Estimates, from a fitted model

Table. ML-estimated Debye temperature θ_D [K].
CeBPt 240
InPd3 intermetallic 270
gadolinium iron germanide (Gd3FeGe2) 260
BaGa12Pd4 intermetallic 280
Ir0.58Rh0.36Se1.6O0.4 240
CsC 120
GdBi2Pt intermetallic 160
yttrium cobalt boride (YCo4B4) 630
LaNi1.9Pd0.1P2 410
AlCoCu2 (Fm-3m) 440
YNbV 210
Sr2CoTe0.96W0.04O6 400
potassium vanadium selenide (K3VSe4) 160
strontium cobalt oxide (SrCoO4) 320
LuCo6Ir6 intermetallic 330
Ta2RhC 320
CCuFe2Sm 340
barium iron silicide (BaFe2Si9) 530
Zr2VY3 intermetallic 230
Cu5Te2I2O8 230
niobium copper boride (Nb7Cu3B8) 650
CaNi2Se2O 250
MnZn2 intermetallic 340
gadolinium nickel phosphide (GdNi2P2) 370
Li4Br2O 360
NaBiOsSeO3 240
NdBiSeS2 210
strontium iridium silicide (SrIrSi) 230
Sr3Co2Br2O5 290
Na18HfBe3SiGe6 280
EuMo4P12 (Im-3) 490
PrBIr3 250